Surrogate-model predictions

According to surrogate HSE06, Br on Te's site next to Cl on Te's site in zinc-blende CdTe has an association energy for Br_Te(+1) + Cl_Te(+1) → Br_Te–Cl_Te(+2) of -0.1 eV.

At the ML-HSE06 level, the P_Hf-S_O pair in HfSiO4 (space group I41/amd) (remark: shallow levels aren't counted) shows a transition level above valence band (+5/+3) of 0.5 eV.

According to ML-predicted HSE06, interstitial Cl next to interstitial H in rutile SnO2 has a binding energy (positive if they attract) (between neutral defects) of 0.08 eV.

At the ML-HSE06 level, Sc at a Si site beside an O atom occupying a N site in beta-Si3N4 shows a binding energy (Fermi level at the conduction band's bottom) of -1 eV.

According to estimated HSE06, a N atom occupying an O site paired with a Cl atom at an interstitial site in monoclinic ZrO2 (remark: shallow levels aren't counted) has a ε(+5/+4) − E_V of 0.99 eV.

According to ML-predicted HSE06, Fe(i)^0 in LaAlO3 (space group R-3c) (rhombohedral) has a migration energy of 1.29 eV.

According to estimated HSE06, B on Si's site next to Be on C's site in 4H-SiC has a binding energy with the Fermi level at the valence band's top of 2.21 eV.

At the estimated HSE06 level, the As_In substitutional defect directly beside the Cu_In substitutional defect in zinc-blende InP (space group F-43m) shows a binding energy (Fermi level at mid-gap) of 1.13 eV.

According to ML-predicted HSE06, the nearest-neighbour pair of the F-on-O substitution and C occupying one O site in rutile GeO2 has a complex binding energy, C_O(-2) + F_O(+1) → C_O–F_O(-1) of 1.41 eV.

At the surrogate HSE06 level, a complex of substitutional Br on the O site and a single Br atom replacing O at nearest-neighbour separation in bixbyite In2O3 (remark: shallow levels aren't counted) shows a ε(+4/+2) referenced to the valence band edge of 0.15 eV.

According to ML-estimated HSE06, a Hf_Ga substitution paired with substitutional selenium on the oxygen sublattice in beta-Ga2O3 has an energy released by the reaction Hf_Ga(+1) + Se_O(0) → Hf_Ga–Se_O(+1) of -0.4 eV.

At the ML-HSE06 level, the La_Hf-O_i complex in monoclinic HfO2 (remark: shallow levels aren't counted) shows a position of the +2/+1 level above the VBM of 0.45 eV.

At the ML-r2SCAN level, the +2 state of Ti_i in zinc-blende ZnS shows a migration energy of 1.21 eV.

At the ML-HSE06 level, the 1NN complex of a single O interstitial with Si substituting for Hf in HfZrO4 (space group Pc) (an ordered alloy) shows a neutral binding energy of 0.92 eV.

At the surrogate HSE06 level, a single Na atom replacing Be as a nearest neighbour of Sr at a site normally held by Be in α-BeO (remark: shallow levels aren't counted) shows a position of the +2/+1 level above the VBM of 0.25 eV.

At the ML-HSE06 level, B on Ge's site next to interstitial Na in zinc-blende SiGe (space group F-43m) (an ordered alloy) shows a binding energy at E_F = the conduction band's bottom of 0.29 eV.

According to surrogate HSE06, substitutional silicon on the aluminum sublattice paired with tantalum replacing an aluminum atom in zinc-blende AlAs (space group F-43m) (remark: shallow levels aren't counted) has a E_C − ε(+1/0) of 0.02 eV.

At the ML-estimated HSE06 level, an extra Cl atom between lattice sites directly beside Si at a site normally held by Ge in α-Ge shows a binding energy (Fermi level at mid-gap) of 0.28 eV.

At the ML-estimated HSE06 level, a complex of indium in place of one zinc atom and interstitial nitrogen in wurtzite ZnO shows a binding energy (positive if they attract) (In_Zn(+1) + N_i(+1) → In_Zn–N_i(+2)) of -0.65 eV.

At the ML-r2SCAN level, the interstitial Nb atom carrying total charge +3 in α-quartz SiO2 shows an activation energy for migration of 0.63 eV.

According to ML-predicted r2SCAN, Ca migration by the interstitial mechanism in Cu2O (space group Pn-3m) (cuprite, charge +2) has a migration barrier of 0.3 eV.

According to estimated HSE06, Nb replacing an Al atom paired with a V_Al vacancy in wurtzite AlN has a fixed-charge binding energy for Nb_Al(+2) + v_Al(-1) → Nb_Al–v_Al(+1) of 2.1 eV.

At the ML-predicted HSE06 level, Mn on In's site next to interstitial C in In0.5Ga0.5As, with In and Ga in alternate (001) planes (the real alloy is mostly random) (remark: shallow levels aren't counted) shows an energy of the +1/0 transition above the valence band top of 0.34 eV.

According to ML-estimated HSE06, Cl at a N site paired with N in place of one B atom in hexagonal BN has a binding energy of the pair in charge state -1 of 4.25 eV.